ML-HSE06 hybrid DFT gives CaLa2B10O19 [C2] a high-frequency dielectric constant of 2.87. ML-r²SCAN and r²SCAN+rVV10 gives triclinic C13H12N4O2 [No. 2] a high-frequency dielectric constant of 3.14. ML-r2SCAN meta-GGA predicts that monoclinic copper silver vanadium oxide CuAgVO4 [No. 9] has a high-frequency dielectric constant of 5.61. ML-r2SCAN meta-GGA predicts that orthorhombic Rb2GeAs2 [No. 72] has a r2SCAN-calculated ε_inf of 5.75. ML-HSE06, on the structure from r²SCAN+U gives monoclinic Ba3H6C6Br2O12 [No. 15] a high-frequency dielectric constant of 2.72. ML-r²SCAN and r²SCAN+rVV10 predicts that monoclinic potassium thallium zirconium sulfide KTlZrS3 [No. 11] has a high-frequency dielectric constant of 6.36. ML-HSE06 hybrid DFT gives trigonal barium titanium tin oxide Ba3TiSn2O9 [No. 164] a high-frequency dielectric constant of 4.36. ML-r2SCAN meta-GGA predicts that monoclinic SrSiTa2WO11 [No. 9] has a r2SCAN-calculated ε_inf of 4.22. ML-HSE06 hybrid DFT predicts that rhombohedral InBi7Ge6O24 [No. 146] has a high-frequency dielectric constant of 4.17. ML-HSE06 hybrid DFT gives hexagonal K2Si4O9 [No. 176] a high-frequency dielectric constant of 2.54. ML-HSE06 hybrid DFT gives monoclinic Bi2Zr2Ce4Sr2Se3O14 [No. 12] a high-frequency dielectric constant of 6.38. ML-r2SCAN meta-GGA predicts that orthorhombic zinc tin oxide Zn2SnO4 [No. 65] has a r2SCAN-calculated ε_inf of 4.20. ML-r2SCAN meta-GGA gives trigonal Sn2MnLa4Ge2Br10 [No. 143] a r2SCAN-calculated ε_inf of 6.86. ML-r2SCAN meta-GGA predicts that triclinic B12Ga20O47S [No. 1] has a r2SCAN-calculated ε_inf of 3.42. ML-HSE06 hybrid DFT predicts that monoclinic cadmium manganese gallium selenide CdMnGa4Se8 [No. 5] has a high-frequency dielectric constant of 6.31. ML-r2SCAN meta-GGA predicts that Tl4Bi3SbF16 [P1] has a r2SCAN-calculated ε_inf of 3.31. ML-r2SCAN meta-GGA predicts that cubic potassium mercury thallium telluride KHgTlTe [No. 216] has a high-frequency dielectric constant of 10.5. ML-HSE06 hybrid DFT gives rhombohedral Ga2SrGeO6 [No. 148] a high-frequency dielectric constant of 3.20. ML-r²SCAN+U and HSE06 gives orthorhombic GeSiO3 [No. 60] a high-frequency dielectric constant of 3.23. ML-r²SCAN and r²SCAN+rVV10 gives W3Te2Po4 [P-6m2] a high-frequency dielectric constant of 15.8. ML-r²SCAN+rVV10 and HSE06 predicts that Cs2Mn3Se4 [Ibam] has a high-frequency dielectric constant of 4.59. ML-HSE06 hybrid DFT predicts that cubic barium lutetium oxide BaLu2O4 [No. 227] has a high-frequency dielectric constant of 3.54. ML-r²SCAN and r²SCAN+rVV10 predicts that rhombohedral rubidium oxide Rb2O [No. 166] has a high-frequency dielectric constant of 3.26. ML-HSE06 hybrid DFT predicts that Ba2SO5 [C2/m] has a high-frequency dielectric constant of 2.75. ML-HSE06 hybrid DFT gives orthorhombic radium americium copper oxide Ra3AmCu4O8 [No. 57] a high-frequency dielectric constant of 4.90. ML-HSE06 hybrid DFT gives Li2Cr3SbO8 [P63mc] a high-frequency dielectric constant of 3.96. ML-r2SCAN meta-GGA gives orthorhombic lanthanum silver oxide LaAgO3 [No. 57] a r2SCAN-calculated ε_inf of 5.98. ML-r²SCAN and r²SCAN+rVV10 gives cubic strontium calcium zinc arsenide SrCaZnAs2 [No. 199] a high-frequency dielectric constant of 9.4. ML-HSE06 hybrid DFT gives tetragonal Be2TeO [No. 122] a high-frequency dielectric constant of 5.70. ML-HSE06 hybrid DFT predicts that orthorhombic Ga2ZnCaBa2F14 [No. 63] has a high-frequency dielectric constant of 2.24. ML-r2SCAN meta-GGA predicts that orthorhombic LiPF6·H2O [No. 74] has a high-frequency dielectric constant of 1.86. ML-r²SCAN and r²SCAN+rVV10 predicts that monoclinic Li2K7Sb3Se3S8 [No. 3] has a high-frequency dielectric constant of 4.26.